Approximate values from a learned model (not first-principles results).

Sr2HfSnO6(311) surface [Fm-3m, no. 225], from the bulk band edges
functional: ML-HSE06 hybrid DFT
E_vac − E_VBM: 6.2 eV